crystal & space group & method & ωp,max [eV] \\
\hline
RbPd3Sn3 & Pmmn & ML-r2SCAN meta-GGA & 5.06 \\
Y12In3Sn & P4/mmm & ML-r2SCAN meta-GGA & 2.59 \\
V3Fe2Au2 & I4/mmm & ML-r2SCAN meta-GGA & 4.38 \\
La3Mg2Zn9 & Immm & ML-r2SCAN meta-GGA & 3.54 \\
CdPd4S8Zn & Pmm2 & ML-r2SCAN meta-GGA & 2.07 \\
GaPd5Pt6 & Immm & ML-r2SCAN meta-GGA & 4.85 \\
PaPdGa5 & P4/mmm & ML-r2SCAN meta-GGA & 4.96 \\
In5Ir2Ag & Pbam & ML-r2SCAN meta-GGA & 4.68 \\
CaNi4Ta2 & P42/mnm & ML-r2SCAN meta-GGA & 3.23 \\
PtVZn & I4mm & ML-r2SCAN meta-GGA & 3.93 \\
MgZr7CuGe6Sb3Mo15 & P4/mbm & ML-r2SCAN meta-GGA & 3.19 \\
YAu2ZnSn2 & P-3m1 & ML-r2SCAN meta-GGA & 5.45 \\
ZrMgZn10 & Pmmm & ML-r2SCAN meta-GGA & 5.07 \\
AgGe3Sr & P21/m & ML-r2SCAN meta-GGA & 4.40 \\
Ag5Ca3GaPt6Ta & Cmmm & ML-r2SCAN meta-GGA & 4.12 \\
Ca2Fe4Ga3Sn & P-4m2 & ML-r2SCAN meta-GGA & 3.43 \\